Surrogate-model predictions

crystal & theory & remark & result \\
\hline
film of trigonal GaPO$_{4}$(0001) on trigonal MgCl$_{2}$(0001) & ML-r²SCAN+rVV10 & - & work of interfacial separation 0.15 J m⁻² \\
I4/mmm Gd2BiO2(101) on I4/mmm Y2BiO2(103) & ML-r²SCAN+rVV10 & - & work of interfacial separation 1.09 J m⁻² \\
Co(0001)/BaSO$_{4}$(100) interface & ML-r²SCAN+rVV10 & this method failed a lab check: a work of adhesion's change between two substrates & work of separation (WoS) 0.52 J m⁻² \\
film of tetragonal ZrAl$_{3}$(001) on L10 MnPt(001) & ML-r²SCAN+rVV10 & - & work of interfacial separation 4.54 J m⁻² \\